Values estimated by a neural network for materials that may not exist (not simulated directly).

formula, symmetry, functional, remark, predicted band gap E_g [eV]
ordered Sr0.8Ba0.2O, Fmmm, ML-HSE, -, 4.32
In3CuTe2, I4_132, ML-HSE, -, 0.04
MgEu2AsBr3, I-4m2, ML-HSE, -, 1.48
NaZnSn2F11, P-3c1, ML-DD-r²SCANH with spin-orbit coupling, -, 10.57
LaCa2CrN4, Pmn2_1, ML-HSE, -, 1.59
ScNb2InO8, Pmc2_1, ML-HSE, -, 4.56
Mn3Fe4As4, Pm, ML-HSE, -, 0.00
Cd2AsN3, Cmc2_1, ML-HSE, -, 1.74
TiSn2O6, C2/m, ML-DD-r²SCANH with spin-orbit coupling, -, 4.48
C13H16ClNOS, P-1, ML-HSE, -, 4.20
Ti6CSe2, C2/m, ML-HSEsol, -, 0.00
Tb2PbIrO6, P21/c, ML-HSE, 4f levels left out, 1.37